Surrogate-model predictions

| Crystal | Symmetry | System | Method | Result |
|---|---|---|---|---|
| wurtzite GaN | P63mc | O on N's site next to interstitial Fe | surrogate HSE06 | binding energy of the complex ((O_N–Fe_i)²⁺ from O_N⁺ + Fe_i⁺, isolated defects minus complex) -0.61 eV |
| monoclinic HfO2 | P2_1/c | Li atom occupying a Hf lattice site neighboring interstitial H | estimated HSE06 | binding energy of the complex (neutral pair from neutral constituents, isolated defects minus complex) 5.42 eV |
| α-Al2O3 | R-3c | B atom occupying an Al lattice site neighboring a La atom occupying an Al lattice site | surrogate HSE06 | binding energy of the complex (neutral pair from neutral constituents, isolated defects minus complex) 0.63 eV |
| AlN | - | Cd atom occupying an Al lattice site neighboring a Mg atom occupying an Al lattice site | ML-HSE06 | binding energy of the complex ((Cd_Al–Mg_Al)⁺ from Cd_Al⁺ + Mg_Al⁰, isolated defects minus complex) 0.19 eV |
| 3C-SiC | - | In atom occupying a Si lattice site neighboring interstitial Cr | ML-predicted HSE06 | binding energy of the complex (EF = Ev + Eg/2, isolated defects minus complex) 1.29 eV |
| InP | - | Si atom occupying an In lattice site neighboring interstitial N | ML-estimated HSE06 | binding energy of the complex ((Si_In–N_i)²⁺ from Si_In⁺ + N_i⁺, isolated defects minus complex) 0.09 eV |
| Si | - | Ge on a lattice site neighboring Pt on a lattice site | ML-predicted HSE06 | binding energy of the complex ((Ge_Si–Pt_Si)⁻ from Ge_Si⁰ + Pt_Si⁻, isolated defects minus complex) 0.01 eV |
| cubic Sc2O3 | Ia-3 | Re on Sc's site next to a vacancy of O | surrogate HSE06 | binding energy of the complex ((Re_Sc–V_O)³⁻ from Re_Sc²⁻ + V_O⁻, isolated defects minus complex) 1.46 eV |
| sinoite (Si2N2O) | - | P atom occupying an O lattice site neighboring interstitial Be | estimated HSE06 | binding energy of the complex ((P_O–Be_i)⁻ from P_O⁻ + Be_i⁰, isolated defects minus complex) 0.58 eV |
| anatase TiO2 | I41/amd | interstitial Cu next to interstitial Li | ML-estimated HSE06 | binding energy of the complex ((Cu_i–Li_i)²⁺ from Cu_i⁺ + Li_i⁺, isolated defects minus complex) 0.04 eV |
| beta-Si3N4 | - | As atom occupying a Si lattice site neighboring a Be atom occupying a Si lattice site | ML-predicted HSE06 | binding energy of the complex ((As_Si–Be_Si)⁻ from As_Si⁺ + Be_Si²⁻, isolated defects minus complex) 1.44 eV |
| bixbyite In2O3 | Ia-3 | Ag atom occupying an In lattice site neighboring a Si atom occupying an O lattice site | ML-predicted HSE06 | binding energy of the complex ((Ag_In–Si_O)⁰ from Ag_In²⁻ + Si_O²⁺, isolated defects minus complex) 2.93 eV |
| diamond (C) | - | Cl on a lattice site neighboring interstitial Cl | ML-predicted HSE06 | binding energy of the complex ((Cl_C–Cl_i)⁰ from Cl_C⁰ + Cl_i⁰, isolated defects minus complex) 3.35 eV |
| β-Ga2O3 | - | Ga self-interstitial neighboring interstitial N | surrogate HSE06 | binding energy of the complex (Fermi level at the host's own trapped hole's level, isolated defects minus complex) -1.83 eV |
| InGaZnO4 | P2/m | F atom occupying an O lattice site neighboring an Y atom occupying an In lattice site, ordered alloy phase | ML-estimated HSE06 | binding energy of the complex (neutral pair from neutral constituents, isolated defects minus complex) 0.14 eV |
| rutile GeO2 | P42/mnm | In on Ge's site next to Mo on Ge's site | estimated HSE06 | binding energy of the complex (neutral pair from neutral constituents, isolated defects minus complex) 3.25 eV |
| HfZrO4 | Pc | Ga atom occupying an O lattice site neighboring interstitial H, ordered alloy phase | estimated HSE06 | binding energy of the complex (n-type limit, EF = Ec, isolated defects minus complex) 0.36 eV |
| monoclinic ZrO2 | P2_1/c | Ba atom occupying a Zr lattice site neighboring a N atom occupying an O lattice site | surrogate HSE06 | binding energy of the complex (Fermi level at the host's own trapped hole's level, isolated defects minus complex) 1 eV |
| alpha-quartz SiO2 | - | I atom occupying an O lattice site neighboring a Sn atom occupying a Si lattice site | ML-HSE06 | binding energy of the complex (p-type limit, EF = Ev, isolated defects minus complex) 1.29 eV |